# Values estimated by a neural network for materials that may not exist (not calculations)

Calculations on tetragonal Sc2Cu2Sr3O5S2 [I4/mmm, tetragonal] with ML-HSE06 yield an electronic contribution to the polarizability of 28.2 Å³ per formula unit.
Calculations on orthorhombic La2SbAgS5 [Pnma, orthorhombic] with ML-HSE06 yield an electronic contribution to the polarizability of 35.0 Å³ per formula unit.